Pb0.5Ca0.5HfO3–PbHfO3 heterointerface, (001) orientation, at the in-plane lattice constant of LaInO3; an ML model of a dielectric-dependent hybrid with spin–orbit coupling (remark: this method failed a lab check); band offset CBM(PbHfO3) − CBM(Ca0.5Pb0.5HfO3) -1.2 eV
KNbO3–LaSc0.75Al0.25O3 heterointerface, (001) orientation, at the in-plane lattice constant of KNbO3; an ML model of a dielectric-dependent hybrid with spin–orbit coupling (remark: this method failed a lab check); band offset CBM(LaAl0.25Sc0.75O3) − CBM(KNbO3) 3.3 eV